Within ML-r2SCAN + SOC, triclinic Ag₉Mn₂O₈(BrO₃) (P1, triclinic) is found to have a valence-band spin splitting of 2.23 meV. Ag2SnSiO4 (Pmn21) was studied in ML-r²SCAN, where its largest energy harvesting figure of merit e31,f²/ε equals 6.28 GPa.